{"formula": "Fe4In9Ta2Th3W", "sg": "#160", "xc": "ML-r2SCAN", "ΔHf [eV/atom]": -0.08}
{"formula": "Mg7TlInGe7As16", "sg": "P1", "xc": "ML-HSE06", "ΔHf [eV/atom]": -0.31}
{"formula": "Be8Sb16ScSi7", "sg": "#82", "xc": "ML-HSEsol", "ΔHf [eV/atom]": 0.00}
{"formula": "C4Ge3OTi2", "sg": "#166", "xc": "ML-r2SCAN", "ΔHf [eV/atom]": -0.53}
{"formula": "BaCaS2", "sg": "P4/n", "xc": "ML-r2SCAN+rVV10", "ΔHf [eV/atom]": -2.36}
{"formula": "Ca6Co9In8Sn3Zn4", "sg": "#115", "xc": "ML-r2SCAN", "ΔHf [eV/atom]": -0.17}
{"formula": "BaBi2Pd2", "sg": "#129", "xc": "ML-r2SCAN+rVV10", "ΔHf [eV/atom]": -0.69}
{"formula": "Li3Ti3V5Ir8Si8", "sg": "Pmm2", "xc": "ML-r2SCAN", "ΔHf [eV/atom]": -0.84}